ML estimates for materials that may not exist (not simulated directly)

When interstitial Sr in SrSe (P63mc) (in the growth that favours it most) is calculated with ML-r2SCAN with HSE06 band edges (remark: further charges may be stable), the defect formation energy E^f for a mid-gap Fermi level is 0.19 eV. We ran ML-DFT (r2SCAN) on SrIrGe3 (I4mm) and found that its intrinsic resistivity at 300 K is 27.6 uOhm cm. When Rh and Ir on each other's sites in V5Rh4Ir (Pmm2) (charge: 0) is calculated with ML-DFT (r2SCAN), the ΔE for site exchange of a nearby atom pair is -0.18 eV. When a neutral vacancy on the Te sublattice in Bi1 La4 Si1 Te2 (No. 194) (Te-rich) is calculated with ML-DFT (r2SCAN), the formation energy is 4.52 eV. We ran ML-DFT (r2SCAN) on the manganese–gold anti-site defect pair in gold manganese sulfide (AuMn2S4) (No. 227) (charge: 0) and found that its ΔE for site exchange of a nearby atom pair is 0.29 eV. When Mg3P2 (Ia-3) is calculated with ML-r2SCAN+rVV10, the CBM effective mass is 0.38 m0. When amorphous SiO2/HfO2 with an oxide layer of 75% V and 25% Ge is calculated with ML-DFT (r2SCAN) (remark: a learned potential made the glass; this method failed a lab check; the HfO2 is largely crystalline), the threshold voltage shift ΔV_th is -0.189 V. We ran ML-r2SCAN+U on HfSc4V11O24 (P21) (remark: without LO-TO splitting) and found that its highest optical phonon frequency at Γ is 702 cm^-1. We ran ML-r2SCAN+U+rVV10 on cesium thallium copper chloride (CsTlCuCl4) (No. 11) (remark: without LO-TO splitting) and found that its highest optical phonon frequency at Γ is 311 cm^-1. When Cu with I in solid solution (450 K) is calculated with ML-DFT (r2SCAN), the grain boundary segregation free energy is -1.31 eV. We ran an ML model of a dielectric-dependent hybrid with spin–orbit coupling on the KxAg1−xNbO3 (x = 0.5)/SrxPb1−xZrO3 (x = 0.5) interface on a (001) SrTiO3 substrate (remark: this method failed a lab check) and found that its VBO (first layer − the second layer) is -0.64 eV. When non-crystalline gallium-arsenic-selenium (14 at.% Ga, 37 at.% As and 49 at.% Se) is calculated with ML-r2SCAN+D3 (remark: a learned potential made the glass), the estimated band gap (tail states excluded) is 1.56 eV. When the (110) surface of Pb6HgWO10 (C2221) is calculated with ML-DFT (r2SCAN), the surface formation energy is 0.26 J/m2. When (Tb,In)O_x-inserted amorphous SiO2/HfO2 (inserted cations: 75% Tb, 25% In) is calculated with ML-DFT (r2SCAN) (remark: a learned potential made the glass; this method failed a lab check; the HfO2 is largely crystalline), the threshold voltage shift ΔV_th is -0.342 V. When non-crystalline Sr39.3W5.4O55.4 is calculated with ML-r2SCAN with HSE06's shift (remark: a learned potential made the glass; this method failed a lab check), the estimated Tauc optical gap is 4.02 eV. We ran ML-DFT (r2SCAN) on HgGaAlSnAs4 (I-4) and found that its rigidity modulus is 34.5 GPa. We ran ML-r2SCAN+rVV10 on TaTe4Br in bilayer form (remark: this method failed a lab check) and found that its work of adhesion is 0.300 J/m2. We ran ML-RPBE on a (11-21)-oriented surface of intermetallic HoIrIn (No. 189) and found that its RPBE adsorption energy of OOH is 2.32 eV. When Sr3TiTl6Ge4Te11 (P-1) (at 300 K) is calculated with ML-r2SCAN+rVV10, the lattice contribution to thermal conductivity in the isotopically pure limit is 0.36 W/mK. When amorphous Ti35Ta31Si23Hf11 oxide is calculated with ML-r2SCAN with HSE06's shift (remark: a learned potential made the glass; this method failed a lab check), the estimated Tauc optical gap is 4.41 eV. When a neutral vacancy on the O sublattice in Fe6 Ge17 O48 Rb6 Sn1 (No. 1) (O-rich) is calculated with ML-r2SCAN+U, the formation energy is 2.36 eV. When Br2 Cl4 Cs1 Na1 Np1 (No. 139) is calculated with ML-r2SCAN+rVV10, the estimated energy gap is 1.67 eV. When a Tb-for-Mg substitution in layered hexagonal MgMoN2 is calculated with ML-r2SCAN with HSE06 band edges (remark: further charges may be stable; 4f levels left out), the (+1/0) CTL above the VBM is 1.15 eV. When a NaInSe2 (10-14) [R-3m]/ZnTe (100) [F-43m] junction is calculated with ML-r2SCAN+rVV10 with HSE06 band edges, the VBO (film − the substrate) is -1.42 eV.